Properties predicted by machine learning for known or invented materials.

Compound & Space group & Functional & Highest plasma frequency [eV] \\
\hline
Sc$_{5}$SbS$_{4}$ & Immm & ML-r²SCAN & 5.3 \\
Cu$_{2}$Ag$_{4}$Bi$_{9}$ & Cmme & ML-r²SCAN & 5.0 \\
YNi$_{4}$Pt$_{8}$ & I4/mmm & ML-r²SCAN & 4.0 \\
Hf$_{2}$Ni$_{3}$Ga & P4mm & ML-r²SCAN & 3.9 \\
LaAuIn6 & P4/mmm & ML-r²SCAN & 4.4 \\
Sc$_{4}$SnB$_{3}$N$_{2}$ & R3m & ML-r²SCAN & 4.4 \\
Zn$_{6}$Ga$_{6}$PdPt$_{7}$ & Cmmm & ML-r²SCAN & 6.5 \\
NaLa$_{7}$Ga$_{7}$Pt$_{3}$ & C2/m & ML-r²SCAN & 2.7 \\
CoAu$_{2}$Sn$_{4}$ & C2/m & ML-r²SCAN & 5.9 \\
Sc$_{2}$GaAlC & Pmm2 & ML-r²SCAN & 3.4 \\
Ca2PdAu3Sb2 & P3m1 & ML-r²SCAN & 4.1 \\
Ta$_{5}$GaFe$_{4}$ & P4/mmm & ML-r²SCAN & 3.7 \\